Estimates, from a fitted model

For each compound: ML-estimated highest zone-centre phonon frequency [cm-1]; ML-estimated total thermal conductivity [W/(m K)]; ML-estimated bulk modulus K [GPa]; ML-estimated Debye temperature [K]
Nd$_4$O$_7$S$_3$Se$_2$ = 715 2.15 80 314
dichlorine tetroxide (Cl$_2$O$_4$) = 1111 2.91 10.0 190
Eu$_{0.1}$Gd$_{0.9}$H$_3$O$_3$ = 3415 2.75 70 383
Au$_2$I$_9$K$_3$ = 192 0.452 12.6 103
BSH (Pmmn) = 3442 9.9 13.7 322
Na3Fe5P5 = 426 6.0 61 377
AuGe$_2$Rb = 304 1.17 27.8 158
La$_2$O$_7$Pt$_2$ (Fd$\bar{3}$m) = 667 5.3 182 395
ClGa$_5$Mg$_8$N$_{10}$ = 772 6.9 125 577
AuB$_2$K = 1254 10.3 45.5 256
NaNb$_2$O$_8$V = 967 1.88 85 422
Cl$_8$P$_3$ = 520 1.36 6.4 150
Bi0.28In1.72Te3 = 175 0.59 25.8 158
Ti$_{0.9}$Mg$_{0.1}$O = 607 4.14 189 641
Y3CrMo2N9 = 962 5.2 110 438
Te$_3$Tl = 151 2.14 21.9 129
Rb2PtCl4 = 326 0.91 13.4 148
rubidium magnesium hydride (RbMgH$_3$) = 1125 4.85 32.0 416
Zn2C0.2In0.8PN4 = 1139 6.7 163 532
Fe$_3$H$_{16}$O$_4$Pt$_4$S$_4$ (C2/c) = 2382 2.05 42.3 278
Li$_3$S$_4$ (Fd$\bar{3}$m) = 497 2.52 32.0 351
SbTe$_3$Zn = 200 0.76 30.7 167
Eu$_4$OP$_2$ = 306 1.59 58 252
Li2GaCu3O8 = 654 4.46 111 493